These calculated values have been blurred a little, so none is exact.

The approximate PBE0 prediction for the E(3-/2-) - E_VBM of a nearest-neighbor Mg(Si)–V(N) pair in beta-Si3N4 (P63/m) is about 5.3 eV.
Using approximate HSE06 hybrid DFT, we find that the 3D migration barrier for migration of the Y(Sn)–V(Sn) pair in rutile SnO2 (5- charge state) (remark: r2SCAN's barrier changed by -0.40 eV from the smaller supercell to the larger, so it may not be converged in the cell's size; The guest and the vacancy have formal charges of one sign, so they may repel, and be kept together only by the definition) is 3.25 eV.
Within the approximate r2SCAN meta-GGA approximation, the E_rel (substitutional, Si atomic layer 2, main interface site = 0) for Te in place of Ge or Si at the interface of Si0.5Ge0.5 on Si(111) (1.95×10¹⁴ per cm²) (remark: the alloy is an ordered stand-in) takes the value about -0.01 eV.
The value we adopt for the approximate r2SCAN meta-GGA ΔE_seg (bulk Si → interface) of substitutional P on Ge or Si sites at the Si0.5Ge0.5/Si(110) interface (1.19×10¹⁴ per cm²) (remark: the alloy is an ordered stand-in) is 0.0 eV.
We report the approximate r2SCAN+rVV10 with HSE06 band edges φ_Bp for a film of cubic LaRu2(110) on cubic HgF2(110) (remark: this method failed a lab check: a barrier's change between two metals on one substrate) as about 2.70 eV.
The approximate r2SCAN+rVV10 result for the work of adhesion W_adh for rigid separation of ML ZrSe3 contacted by Re(10-10) (remark: the sheet didn't stay whole) is 3.7 J m-2.
Question: For B replacing Al, Ga or In at the interface of In0.5Al0.5P grown on (001) In0.5Ga0.5P (1.55×10¹⁴ per cm²), what is the shift of the VBO and CBO (In0.5Al0.5P − In0.5Ga0.5P) in approximate HSE06 hybrid DFT? Answer: about 0.00 eV.
If approximate r2SCAN+rVV10 is used for ML PdSe2 contacted by PtTe2, the resulting work of adhesion W_adh for rigid separation is about 0.21 J m-2.
For a nearest-neighbor Si(Al)–V(Al) pair in α-Al2O3 (R-3c) (remark: Si_Al–v_Al can rearrange into a lower defect; v_Al can rearrange into a lower defect), the pairing energy (neutral pair from neutral constituents, positive means attraction) expected from approximate HSE06 hybrid DFT is 6.57 eV.
Here the metastable E_CBM - E(-/0) for a nearest-neighbor V(Zn)–H(i) pair in ZnSe is given by approximate HSE06 hybrid DFT as about 2.12 eV.
What does approximate HSE06 hybrid DFT give for the pairing energy (neutral pair from neutral constituents, positive means attraction) of a nearest-neighbor C(O)–La(Zr) pair in ordered Hf0.5Zr0.5O2 (Pc, an ordered alloy)? about 3.00 eV.
The value we adopt for the approximate r2SCAN meta-GGA energy required to form a vacancy of migration of the Co(Ta)–V(Ta) pair in bcc Ta is 3.25 eV.
Estimated conduction band offset E_c(PbI2) − E_c(Mo0.5W0.5Te2) for PbI2 on Mo0.5W0.5Te2 (approximate r2SCAN+rVV10 with HSE06 band edges): about -0.62 eV.
For an AlxGa1−xP (x = 0.375)/AlP heterostructure grown on GaP(001), the conduction band offset E_c(AlP) − E_c(Al0.375Ga0.625P) at the approximate HSE06 + spin-orbit coupling level of theory is -0.65 eV.
In the case of In on Hf's site next to interstitial H in monoclinic HfO2 (P21/c), the pairing energy (neutral pair from neutral constituents, positive means attraction) from approximate HSE06 hybrid DFT is about 5.9 eV.
